Predictions of a model fitted to DFT for known or invented materials (not simulated directly):

| Compound | Space group | Method | Remark | Result |
|---|---|---|---|---|
| Ti in Mo at 650 K | - | ML-DFT (r2SCAN) | - | free energy of segregation to grain boundaries -0.1 eV |
| a-Al$_{0.7}$Ho$_{0.3}$O$_{1.5}$–GaN interface | - | ML-r2SCAN with hybrid band edges | a learned potential made the glass; this method failed a lab check; 4f levels left out | electron barrier 2.2 eV |
| aluminum oxyhydroxide | Pnma | ML-DFT (r2SCAN) | - | electronic permittivity by r2SCAN 2.9 |
| amorphous Ni$_{72}$Hf$_{15}$P$_{13}$ alloy | - | ML-DFT (r2SCAN) | a learned potential made the glass | density 10.0 g/cm³ |